Estimates for ideal, clean interfaces

ML-predicted r²SCAN+rVV10 gives Ga(010) on Y2Si2O7(110) (thortveitite structure) (remark: this method failed a lab check: a work of adhesion's change between two substrates) a work of separation of 0.73 J/m2.